Surrogate-model predictions

## polar orthorhombic HfO₂ (space group No. 29), Sn–Cr defect pair (Sn_{Hf}–Crᵢ)
surrogate DFT-HSE06 results
remark: shallow levels aren't counted
transition level below conduction band (0/-2): 1.55 eV

## 4H-SiC (space group P63mc), B on Si's site next to F on C's site
ML-estimated DFT-HSE06 results
remark: shallow levels aren't counted
transition level below conduction band (+2/+1): 1.33 eV

## Si, Nb–Te defect pair (Nb_{Si}–Te_{Si})
surrogate DFT-HSE06 results
remark: shallow levels aren't counted
transition level below conduction band (+1/0): 0.1 eV